Machine-learning estimates, not calculations

1. TiO2, Co_int in the +2 charge state, rutile: ML-predicted r2SCAN long-range migration barrier 1.18 eV
2. beta-Ga2O3 [C2/m], 1NN complex of Ti at a site normally held by Ga with one Ti atom in place of a host Ga atom: surrogate HSE06 binding energy of the neutral pair 0 eV
3. monoclinic HfO2, nearest-neighbour configuration of the Cr_i defect and the Cr_i defect: estimated HSE06 binding energy, neutral complex from neutral partners 0.9 eV
4. fluorite CeO2, complex of Al in place of one Ce atom and Be on the Ce site: ML-estimated HSE06 (remark: shallow levels aren't counted) CBM-referenced depth of ε(-1/-3) 1.95 eV
5. diamond cubic Si [Fd-3m], In_Si substitution next to a nitrogen atom at an interstitial site: surrogate HSE06 pair binding energy at total charge 0 1.09 eV
6. cubic GaSb, Ag_Ga-Zn_Ga complex: ML-HSE06 (remark: shallow levels aren't counted) transition level above valence band (0/-1) 0.1 eV
7. zinc-blende GaP [F-43m], S on the P sublattice adjacent to the Fe_i defect: surrogate HSE06 binding energy, neutral complex from neutral partners 0.07 eV
8. Sc2O3 [Ia-3], interstitially diffusing Pt in charge state +1, bixbyite: estimated HSE06 migration barrier 1.49 eV